Surrogate-model predictions

Q: What does estimated r2SCAN+rVV10 give for hexagonal Tc(10-11) on orthorhombic NiSi(111)?
A: The work of separation is 5 J/m².